Learned estimates of DFT results for materials that may not exist:

orthorhombic GaSc3S6 (Cmc21, #36), at a temperature of 300 K | ML-r²SCAN | heat-capacity-weighted phonon–phonon linewidth in per cent of frequency: 1.99
trigonal Ni2Ca4O9 (P-3c1, #165), at a temperature of 300 K | ML-r²SCAN | heat-capacity-weighted phonon–phonon linewidth in per cent of frequency: 2.59
orthorhombic BCN2F (Cmcm, #63), at a temperature of 300 K | ML-r²SCAN | heat-capacity-weighted phonon–phonon linewidth in per cent of frequency: 1.56
orthorhombic HfK2O3 (Pnma, #62), at a temperature of 300 K | ML-r²SCAN | heat-capacity-weighted phonon–phonon linewidth in per cent of frequency: 4.47
orthorhombic YLi5S4 (Pna21, #33), at a temperature of 300 K | ML-r²SCAN+rVV10 | heat-capacity-weighted phonon–phonon linewidth in per cent of frequency: 4.22
orthorhombic SeO3 (Pccn, #56), at a temperature of 300 K | ML-r²SCAN | heat-capacity-weighted phonon–phonon linewidth in per cent of frequency: 1.97
trigonal Nb2Ni4O9 (P-3c1, #165), at a temperature of 300 K | ML-r²SCAN+U | heat-capacity-weighted phonon–phonon linewidth in per cent of frequency: 1.96
Ca2RhPdO6 (P21/c), at 300 K | ML-r²SCAN | heat-capacity-weighted phonon–phonon linewidth in per cent of frequency: 1.53
defect chalcopyrite Al2HgS4, at a temperature of 300 K | ML-r²SCAN+rVV10 | heat-capacity-weighted phonon–phonon linewidth in per cent of frequency: 1.82
tetragonal Zn2HgMgSe4 (I-42m, #121), at a temperature of 300 K | ML-r²SCAN+rVV10 | heat-capacity-weighted phonon–phonon linewidth in per cent of frequency: 2.25
ZnSc4S7 (Pmn21), at 300 K | ML-r²SCAN+rVV10 | heat-capacity-weighted phonon–phonon linewidth in per cent of frequency: 2.89
TlScSe4 (P4/nbm), at 300 K | ML-r²SCAN+rVV10 | heat-capacity-weighted phonon–phonon linewidth in per cent of frequency: 4.81
monoclinic Ag8CuGe3F22 (P21/c, #14), at a temperature of 300 K | ML-r²SCAN | heat-capacity-weighted phonon–phonon linewidth in per cent of frequency: 7.90
Ni2Al2S5 (P-3m1), at 300 K | ML-r²SCAN+rVV10 | heat-capacity-weighted phonon–phonon linewidth in per cent of frequency: 1.08
orthorhombic Mg3SeO2 (Fdd2, #43), at a temperature of 300 K | ML-r²SCAN+rVV10 | heat-capacity-weighted phonon–phonon linewidth in per cent of frequency: 1.18
triclinic Ag3CuCe3Sb4S13 (P-1, #2), at a temperature of 300 K | ML-r²SCAN | heat-capacity-weighted phonon–phonon linewidth in per cent of frequency: 6.00